Machine-learning estimates for possibly hypothetical materials (not calculations)

Compound	Method	Remark	Unrelaxed work of separation [J/m²]
largely disordered Al3Hf/a-Al2O3 interface	ML-r²SCAN	a learned potential made the glass	1.96
crystalline TiN on amorphous HfO2	ML-r²SCAN	a learned potential made the glass	1.80
vanadium-gallium/a-HfSiO4 interface	ML-r²SCAN	a learned potential made the glass	1.16
Y3Rh/a-HfO2 interface	ML-r²SCAN	a learned potential made the glass	3.47
Zn3Nb on amorphous HfSiO4	ML-r²SCAN	a learned potential made the glass	0.62
largely disordered LaZr/a-HfO2 interface	ML-r²SCAN	a learned potential made the glass	3.55
InMo on amorphous HfO2	ML-r²SCAN	a learned potential made the glass	0.62
crystalline Ni3YN4/a-Al2O3 interface	ML-r²SCAN	a learned potential made the glass	1.63
Ti3Pd/a-ZrO2 interface	ML-r²SCAN	a learned potential made the glass	4.09
largely disordered Ba3Al on amorphous Al2O3 with 4.5 O/nm² between them	ML-r²SCAN	a learned potential made the glass	2.48
largely disordered Zr3Ti/a-ZrO2 interface	ML-r²SCAN	a learned potential made the glass	4.60
largely disordered TiZr/a-ZrO2 interface, interfacial oxygen 7 nm⁻²	ML-r²SCAN	a learned potential made the glass	3.57
crystalline TaNb on amorphous Al2O3	ML-r²SCAN	a learned potential made the glass	3.25
Lu3In on amorphous ZrO2 with 7 O/nm² between them	ML-r²SCAN	a learned potential made the glass	4.42
crystalline Mo3W/a-HfO2 interface	ML-r²SCAN	a learned potential made the glass	2.57
crystalline SrNi/a-ZrO2 interface	ML-r²SCAN	a learned potential made the glass	2.96